Estimated by a model fitted to DFT

Q: What does ML-estimated r²SCAN+rVV10 give for Sr(111) bonded to Li<sub>2</sub>O(110) (remark: this method failed a lab check: a work of adhesion's change between two substrates)?
A: The work of separation (WoS) is 0.55 J m⁻².

Task: estimate the ML-estimated r²SCAN+rVV10 result for I4/mcm Fe2B(001) on I-42d CuBS2(101) (remark: this method failed a lab check: work of separation).
Answer: work of interfacial separation 2.26 J m⁻²

Task: estimate the ML-estimated r²SCAN+rVV10 result for Ag(111) [Fm-3m] covered by SiTe<sub>2</sub>(0001) [P-3m1].
Answer: work of interfacial separation 1.19 J m⁻²

Task: estimate the ML-estimated r²SCAN+rVV10 result for Sn(100) bonded to baddeleyite-structured ZrO<sub>2</sub>(−111) (remark: this method failed a lab check: a work of adhesion's change between two substrates).
Answer: work of separation (WoS) 0.56 J m⁻²

Q: What does ML-estimated r²SCAN+rVV10 give for P4/mmm MnAl(201) on P4/mmm TiAl(101)?
A: The work of interfacial separation is 3.34 J m⁻².

Task: estimate the ML-estimated r²SCAN+rVV10 result for Sr<sub>3</sub>BiN(100) [Pm-3m] covered by CrB(010) [Cmcm] (remark: this method failed a lab check: work of separation).
Answer: work of interfacial separation 1.65 J m⁻²

Task: estimate the ML-estimated r²SCAN+rVV10 result for I4/mmm TiGa3(001) on P-6m2 TaN(10-10).
Answer: work of interfacial separation 2.36 J m⁻²

Task: estimate the ML-estimated r²SCAN+rVV10 result for I4/mcm Mo5Si3(100) on P21 HfZrO4(001) [ferroelectric hafnia (100)] (remark: this method failed a lab check: work of separation).
Answer: work of interfacial separation 1.9 J m⁻²

Task: estimate the ML-estimated r²SCAN+rVV10 result for Pa-3 MgTe2(110) on Fd-3m Lu2Sn2O7(110).
Answer: work of interfacial separation 0.97 J m⁻²

Q: What does ML-estimated r²SCAN+rVV10 give for Ba<sub>2</sub>ZnBi<sub>2</sub>(011) [Ibam] covered by Hf(0001) [P6<sub>3</sub>/mmc] (remark: this method failed a lab check: work of separation)?
A: The work of interfacial separation is 1.84 J m⁻².

Task: estimate the ML-estimated r²SCAN+rVV10 result for Co<sub>2</sub>FeGa(111) [Fm-3m] covered by LaSn<sub>3</sub>(111) [Pm-3m].
Answer: work of interfacial separation 3.03 J m⁻²

Task: estimate the ML-estimated r²SCAN+rVV10 result for NbFeSb(110) [F-43m] covered by RuAs<sub>2</sub>(101) [Pnnm].
Answer: work of interfacial separation 2.76 J m⁻²

Task: estimate the ML-estimated r²SCAN+rVV10 result for P4/mbm Nb3Si2(110) on I41md NbP(101).
Answer: work of interfacial separation 4.24 J m⁻²

Q: What does ML-estimated r²SCAN+rVV10 give for FeNi<sub>3</sub>(100) [Pm-3m] covered by SrSn<sub>2</sub>As<sub>2</sub>(0001) [R-3m]?
A: The work of interfacial separation is 1.83 J m⁻².

Task: estimate the ML-estimated r²SCAN+rVV10 result for P63/mmc TiSe(10-10) on P4132 Nb3Al2C(100).
Answer: work of interfacial separation 2.47 J m⁻²

Task: estimate the ML-estimated r²SCAN+rVV10 result for SrTa<sub>2</sub>O<sub>6</sub>(100) [Pnma] covered by LaRh<sub>2</sub>(110) [Fd-3m] (remark: this method failed a lab check: work of separation).
Answer: work of interfacial separation 1.83 J m⁻²

Task: estimate the ML-estimated r²SCAN+rVV10 result for Na<sub>2</sub>S(111) [Fm-3m] covered by Mn<sub>2</sub>Au(001) [I4/mmm] (remark: this method failed a lab check: work of separation).
Answer: work of interfacial separation 0.66 J m⁻²

Task: estimate the ML-estimated r²SCAN+rVV10 result for ZnGa<sub>2</sub>O<sub>4</sub>(100) [Fd-3m] covered by Al<sub>2</sub>O<sub>3</sub>(100) [C2/m].
Answer: work of interfacial separation 1.35 J m⁻²

Task: estimate the ML-estimated r²SCAN+rVV10 result for ScN(100) [Fm-3m] covered by GeTe(11-20) [R3m].
Answer: work of interfacial separation 0.58 J m⁻²

Q: What does ML-estimated r²SCAN+rVV10 give for Hf(10-10) [P6<sub>3</sub>/mmc] covered by Co<sub>2</sub>MnAl(100) [Fm-3m]?
A: The work of interfacial separation is 4.42 J m⁻².

Task: estimate the ML-estimated r²SCAN+rVV10 result for Si(110) [Fd-3m] covered by PtGe<sub>2</sub>(101) [Pnnm] (remark: this method failed a lab check: work of separation).
Answer: work of interfacial separation 2.35 J m⁻²

Task: estimate the ML-estimated r²SCAN+rVV10 result for V<sub>3</sub>Sn(100) [Pm-3n] covered by Lu(0001) [P6<sub>3</sub>/mmc].
Answer: work of interfacial separation 3.18 J m⁻²

Q: What does ML-estimated r²SCAN+rVV10 give for R-3m As(0001) on Fm-3m BaF2(111) (remark: this method failed a lab check: work of separation)?
A: The work of interfacial separation is 0.24 J m⁻².

Q: What does ML-estimated r²SCAN+rVV10 give for Pnma MoGe2(101) on R-3m YOF(0001) (remark: this method failed a lab check: work of separation)?
A: The work of interfacial separation is 0.6 J m⁻².

Q: What does ML-estimated r²SCAN+rVV10 give for RbAlF<sub>4</sub>(100) [P4/mbm] covered by CoSn(20-21) [P6/mmm] (remark: this method failed a lab check: work of separation)?
A: The work of interfacial separation is 0.3 J m⁻².

Task: estimate the ML-estimated r²SCAN+rVV10 result for P63/mmc TaS2(0001) on Pm-3m FeNi3(110).
Answer: work of interfacial separation 2.17 J m⁻²

Task: estimate the ML-estimated r²SCAN+rVV10 result for R-3m Sr3V2O8(0001) on R-3 CaPtF6(01-12).
Answer: work of interfacial separation 0.43 J m⁻²

Task: estimate the ML-estimated r²SCAN+rVV10 result for ScPd<sub>3</sub>(100) [Pm-3m] covered by NbN(100) [Fm-3m].
Answer: work of interfacial separation 2.39 J m⁻²

Q: What does ML-estimated r²SCAN+rVV10 give for PtGe<sub>2</sub>(101) [Pnnm] covered by MgAu(110) [Pm-3m]?
A: The work of interfacial separation is 1.96 J m⁻².

Task: estimate the ML-estimated r²SCAN+rVV10 result for VB<sub>2</sub>(10-12) [P6/mmm] covered by NiB(110) [Cmcm].
Answer: work of interfacial separation 4.37 J m⁻²

Q: What does ML-estimated r²SCAN+rVV10 give for NaRhO<sub>2</sub>(0001) [R-3m] covered by InTaO<sub>4</sub>(010) [P2/c]?
A: The work of interfacial separation is 1.12 J m⁻².

Task: estimate the ML-estimated r²SCAN+rVV10 result for Pd<sub>3</sub>S(001) [Cmcm] covered by TiSi<sub>2</sub>(010) [Fddd].
Answer: work of interfacial separation 3.16 J m⁻²